Approximate values: calculated results with some random noise added.

Note that the approximate r2SCAN+rVV10 with HSE06 band edges valence band step from MoSi₂N₄ to WSTe for MoSi2N4 on WSTe (remark: this method failed a lab check: barrier for holes) is about 1.85 eV.
The value we adopt for the approximate r2SCAN+rVV10 with HSE06 band edges valence band step from PbI₂ to HfS₂ of 1L-PbI₂/1L-HfS₂ (remark: this method failed a lab check: barrier for holes) is about -0.21 eV.
The value we adopt for the approximate r2SCAN+rVV10 with HSE06 band edges valence band step from GaS to WTe₂ of 1L-GaS/1L-WTe₂ (remark: this method failed a lab check: barrier for holes) is 1.78 eV.
Entry for ZrS3 on Sb2Te2Se (remark: this method failed a lab check: barrier for holes): approximate r2SCAN+rVV10 with HSE06 band edges valence band step from ZrS₃ to Sb₂Te₂Se = 1.70 eV.
Going by approximate r2SCAN+rVV10 with HSE06 band edges, the valence band step from PtTeSe to GaS for 1L-PtTeSe/1L-GaS (remark: this method failed a lab check: barrier for holes) should be -1.16 eV.
Entry for 1L-Mo₀.₅W₀.₅Te₂/1L-MoSeS (remark: this method failed a lab check: barrier for holes): approximate r2SCAN+rVV10 with HSE06 band edges valence band step from Mo₀.₅W₀.₅Te₂ to MoSeS = about -1.21 eV.
In the case of SnSe on MoSi2N4 (remark: this method failed a lab check: barrier for holes), the valence band step from SnSe to MoSi₂N₄ from approximate r2SCAN+rVV10 with HSE06 band edges is -1.6 eV.
Turning to In2Se3-tet on GaSe (remark: this method failed a lab check: barrier for holes), the approximate r2SCAN+rVV10 with HSE06 band edges valence band step from In₂Se₃-tet to GaSe amounts to -1.1 eV.
This section concerns 1L-BiI₃/1L-PtSeTe (remark: this method failed a lab check: barrier for holes), whose valence band step from BiI₃ to PtSeTe in approximate r2SCAN+rVV10 with HSE06 band edges is 1.68 eV.
For reference, the approximate r2SCAN+rVV10 with HSE06 band edges valence band step from GeI₂ to HfSe₃ for 1L-GeI₂/1L-HfSe₃ (remark: this method failed a lab check: barrier for holes) is about 0.65 eV.
